At the ML-r²SCAN level, Al<sub>2</sub>Cu<sub>4</sub>SrZr (space group No. 187) shows a bulk over shear modulus of 1.84.

At the ML-r²SCAN level, AlBa<sub>5</sub>Ca<sub>2</sub>MgSr<sub>2</sub> (space group No. 55) shows a bulk over shear modulus of 1.70.

At the ML-r²SCAN level, LaSi2 (space group I41/amd) shows a bulk over shear modulus of 2.08.

At the ML-r²SCAN level, HoPdZr (space group No. 189) shows a bulk over shear modulus of 3.61.

According to ML-r²SCAN, Zr4Y3Mn (space group Pmmm) has a bulk over shear modulus of 1.99.

At the ML-r²SCAN level, layered perovskite LaLiO<sub>4</sub>Ti shows a bulk over shear modulus of 2.08.

At the ML-r2SCAN+U level, MnO<sub>8</sub>P<sub>2</sub>Zr (space group No. 11) shows a bulk over shear modulus of 1.32.

At the ML-r²SCAN level, Li<sub>15</sub>Ni<sub>4</sub> (space group No. 220) shows a bulk over shear modulus of 1.93.

At the ML-r²SCAN level, Al<sub>3</sub>Au<sub>2</sub>Co<sub>4</sub>Pd<sub>2</sub>Zr<sub>2</sub> (space group No. 139) shows a bulk over shear modulus of 2.18.

According to ML-r²SCAN, AcAuBi<sub>2</sub>In<sub>2</sub>Ir<sub>3</sub> (space group No. 8) has a bulk over shear modulus of 3.29.

At the ML-r2SCAN+rVV10 level, Ca<sub>2</sub>PSbSn (space group No. 11) shows a bulk over shear modulus of 2.15.

According to ML-r2SCAN+rVV10, C<sub>8</sub>H<sub>10</sub>S<sub>8</sub>P<sub>2</sub>U (space group No. 14) has a bulk over shear modulus of 1.92.

At the ML-r2SCAN+rVV10 level, CoMnTe<sub>2</sub> (space group No. 115) shows a bulk over shear modulus of 1.47.

At the ML-r²SCAN level, CCd<sub>2</sub>OPo<sub>4</sub> (space group No. 65) shows a bulk over shear modulus of 2.58.

According to ML-r²SCAN, TbB<sub>3</sub>O<sub>6</sub> (terbium metaborate) (space group No. 60) has a bulk over shear modulus of 2.18.

According to ML-r²SCAN, AsGeRu (space group No. 12) has a bulk over shear modulus of 1.56.

According to ML-r²SCAN, CaGa<sub>2</sub>MgPt<sub>2</sub> (space group No. 164) has a bulk over shear modulus of 2.36.

At the ML-r²SCAN level, AgCu<sub>2</sub>GaTa<sub>4</sub> (space group No. 63) shows a bulk over shear modulus of 3.02.

At the ML-r2SCAN+U level, Ca<sub>3</sub>GeO<sub>24</sub>P<sub>6</sub>Ru<sub>2</sub> (space group No. 1) shows a bulk over shear modulus of 1.96.

According to ML-r2SCAN+U, GdO<sub>2</sub>Y (space group No. 225) has a bulk over shear modulus of 2.18.

At the ML-r²SCAN level, Ba<sub>4</sub>Ge<sub>3</sub>NbO<sub>12</sub> (space group No. 166) shows a bulk over shear modulus of 2.11.

According to ML-r²SCAN, AlMn<sub>2</sub>U<sub>2</sub> (space group No. 127) has a bulk over shear modulus of 1.91.

According to ML-r²SCAN, GaSi<sub>2</sub>Sr<sub>5</sub> (space group No. 140) has a bulk over shear modulus of 1.49.

At the ML-r²SCAN level, Ge<sub>2</sub>Lu<sub>10</sub>O<sub>25</sub>Si<sub>3</sub> (space group No. 14) shows a bulk over shear modulus of 2.12.

According to ML-r²SCAN, RuTa<sub>2</sub>Zn<sub>5</sub> (space group No. 139) has a bulk over shear modulus of 2.38.

At the ML-r²SCAN level, Sr3In8 (space group Immm) shows a bulk over shear modulus of 1.98.

According to ML-r²SCAN, NiTaTi (space group No. 63) has a bulk over shear modulus of 3.04.

According to ML-r²SCAN, Cu<sub>3</sub>Ni<sub>7</sub>Ta<sub>6</sub>Ti<sub>2</sub>Zn<sub>2</sub> (space group No. 164) has a bulk over shear modulus of 2.52.

At the ML-r²SCAN level, Ba<sub>4</sub>Ca<sub>4</sub>Cd<sub>2</sub>P (space group No. 12) shows a bulk over shear modulus of 2.09.

At the ML-r²SCAN level, YScHf2Ge2 (space group P4mm) shows a bulk over shear modulus of 1.74.

At the ML-r²SCAN level, C<sub>5</sub>Nd<sub>6</sub>O<sub>6</sub> (space group No. 2) shows a bulk over shear modulus of 2.41.

At the ML-r²SCAN level, BCCr<sub>4</sub>Fe<sub>4</sub>Sm<sub>2</sub> (space group No. 191) shows a bulk over shear modulus of 1.56.